Surrogate-model predictions for real and hypothetical materials (not first-principles results)

* rhombohedral NiS(10-11) covered by cubic LaPt2(111): ML-r2SCAN+rVV10 (remark: this method failed a lab check) work of interfacial separation 2.8 J m-2
* LaMn2 [No. 227]: ML-r2SCAN, quasi-harmonic to first order α_V/3 at room temperature (r2SCAN) 17 10⁻⁶/K
* cubic GaAs(110) covered by tetragonal ZnF2(100), coincidence cell 2: ML-r2SCAN+rVV10 (remark: this method failed a lab check) work of interfacial separation 0.8 J m-2
* As4P2Se15 [No. 4]: ML-hybrid DFT (HSE06) optical dielectric constant 6.5
* Ca4MgSn4O13 [No. 113], (101) surface: ML-DFT (r2SCAN) surface energy 1.2 J m-2
* amorphous S91Ta9 oxynitride with 35% N: ML-DFT (r2SCAN) (remark: a learned potential made the glass) E_form -1.5 eV atom⁻¹
* hexagonal Mg(0001) contact on orthorhombic Sr2In2O5(100): ML-r2SCAN+rVV10 with HSE06 band edges (remark: this method failed a lab check) n-type Schottky barrier 0.1 eV
* Al2SnS3 [P21/m], neutral S vacancy, S-rich: ML-r2SCAN+rVV10 formation enthalpy 3.2 eV
* MnBe3Re4O20 [No. 187], Re-site W: ML-hybrid DFT (HSE06) (remark: further charges may be stable) (0/-1) CTL above the VBM 1.5 eV
* Ag2HgGeSe4 [No. 82], Se-on-Ge antisite: ML-hybrid DFT (HSE06) (remark: further charges may be stable) (0/-1) CTL above the VBM 0.8 eV
* Tl2CuCaCl6 [No. 164]: ML-r2SCAN+U+rVV10 effective mass (holes) 3 m_e
* LaYRhGe3 [Fmmm]: ML-DFT (r2SCAN) K_0 95 GPa